ML-DFT (r2SCAN) predicts that the (102̄) surface plane of Ba₄P₂O (#14) has an ionization potential of 2.2 eV.
ML-r2SCAN+rVV10 predicts that Sr₃Cu₃Te₁₆Pt₆ (#8) has a ΔEf of -0.6 eV atom⁻¹.
ML-r2SCAN+rVV10 gives VPbCsSe₄ (#14) a mh of 1.9 mₑ.
ML-DFT (r2SCAN) gives Fe₃Mn₅Sc₄Ge₄Sb₃ (#111) a predicted Eg of 0.0 eV.
ML-DFT (r2SCAN) predicts that Mg₁₆CaSr₃O₂₀ (#18) has a static εr of 13.
ML-hybrid DFT (HSE06) gives olivine LMP an ε_inf of 2.8.
an ML model of the study of a defect (r2SCAN, against HSE06's band edges) gives a Fe interstitial (Feᵢ) in SnInCuSe₄ (#82) (remark: further charges may be stable) an E_form (mid-gap Fermi level, growth conditions favoring the defect) of 1.2 eV.
ML-HSE06 + SOC gives In0.6875Ga0.3125As/Zn0.125Mg0.875Se on InP(001) (remark: this method failed a lab check) a conduction-band offset (Zn₀.₁₂₅Mg₀.₈₇₅Se minus In₀.₆₈₇₅Ga₀.₃₁₂₅As) of 1.1 eV.